{"formula": "Ca2BaF6", "sg": "P4122, #91", "xc": "ML-HSE06", "estimated band gap [eV]": 8.9}
{"formula": "Ga11Al2As12P", "sg": "Pccn, #56", "xc": "ML-HSE06+D3", "estimated band gap [eV]": 1.5}
{"formula": "AlGaSe3", "sg": "R3m, #160", "xc": "ML-HSE06", "estimated band gap [eV]": 2.1}
{"formula": "C14H8O2N4", "sg": "P21/c", "xc": "ML-HSE06", "estimated band gap [eV]": 3.0}
{"formula": "GaHf2N", "sg": "P63/mmc, #194", "xc": "ML-HSE06", "estimated band gap [eV]": 0.0}
{"formula": "Mg8VO9", "sg": "P-3m1", "xc": "ML-HSE06", "estimated band gap [eV]": 3.2}
{"formula": "W3MnLi2O11", "sg": "R-3c, #167", "xc": "ML-HSE06", "estimated band gap [eV]": 3.6}
{"formula": "Ag2GeTe2Se", "sg": "Cmc21, #36", "xc": "ML-DD-RSH-CAM with spin-orbit coupling", "estimated band gap [eV]": 0.7}